Estimates for ideal, clean interfaces

Within surrogate r²SCAN+rVV10, tetragonal ZnSnP<sub>2</sub>(100)/cubic ZnS(110) is found to have a work of interfacial separation of 0.5 J m-2.